# Output of a DFT surrogate for materials that may not exist (not first-principles results)

Calculations on Ag2 Ba1 Pb1 S4 (I222, #23) with ML-r2SCAN yield a θ_D (from mean phonon frequency) of 270 K.

Calculations on Pd3 S4 Sb1 (I-42m, #121) with ML-r2SCAN yield a θ_D (from mean phonon frequency) of 365 K.

Calculations on Rb2GaB7C2N6 (I-4) with ML-r2SCAN yield a θ_D (from mean phonon frequency) of 1267 K.

With ML-r2SCAN, we obtain for Al20 Ga6 Mn6 Sr3 Tb3 (Pmm2, #25) a θ_D (from mean phonon frequency) of 386 K.

With ML-r²SCAN+rVV10, we obtain for Bi4Ga2Se9 (P-3c1) a θ_D (from mean phonon frequency) of 209 K.

Calculations on C1 Co1 Ge2 Ti3 (Fd-3m, #227) with ML-r2SCAN yield a θ_D (from mean phonon frequency) of 523 K.

Calculations on Au1 Mg1 Rb1 S2 (Pcca, #54) with ML-r²SCAN+rVV10 yield a θ_D (from mean phonon frequency) of 327 K.

Calculations on Ba3 Ga3 O14 Si2 V1 (P-1, #2) with ML-r2SCAN yield a θ_D (from mean phonon frequency) of 754 K.